According to ML-DFT-r2SCAN, F6GaNa2Tl (Fm-3m, no. 225) has an estimated E_gap of 5.3 eV.